ML estimates for possibly hypothetical materials (not first-principles results):

We ran ML-r²SCAN with HSE06 band edges on Mo incorporated on the vanadium sublattice in VMgCuO4 [Cmcm] (remark: further charges may be stable) and found that its transition level above valence band (+1/0) is 1.72 eV. When non-crystalline Al0.58Zr0.42O1.24N0.31 is calculated with ML-r²SCAN+rVV10 (remark: a learned potential made the glass), the formation energy is -2.98 eV/atom. When the MgS0.25Se0.625Te0.125–Al0.0625Ga0.9375As0.75P0.25 heterointerface, coherently strained to (001)-oriented GaP0.625Sb0.375 is calculated with ML-HSE06 with spin–orbit coupling (remark: this method failed a lab check), the electron barrier from the first layer into the second is -0.30 eV. When monolayer Sb2Te3 on Ni(111) is calculated with ML-r²SCAN+rVV10, the unrelaxed work of separation is 1.55 J/m². We ran ML-HSE06 on Ag2ScRbK4Br10 [R-3] and found that its estimated band gap is 4.12 eV. When the lead hafnate–strontium stannate heterointerface, coherently strained to (001)-oriented PbHfO3 is calculated with an ML model of a dielectric-dependent hybrid with spin–orbit coupling (remark: this method failed a lab check), the hole barrier from the first layer into the second is 1.38 eV. When CoTa4As [P4/mcc] is calculated with ML-r²SCAN, the estimated band gap is 0.00 eV. We ran ML-r²SCAN on RaRbP [P6_3/mmc] and found that its bulk modulus is 24.4 GPa.